Properties predicted by machine learning for possibly hypothetical materials

Task: estimate the ML-r2SCAN meta-GGA result for the (21-31) surface plane of LaPd5 (P6/mmm).
Answer: work function 4.21 eV

Task: estimate the ML-DFT-LDA result for the (0001) surface plane of AlB2-type Al2Th.
Answer: work function 3.44 eV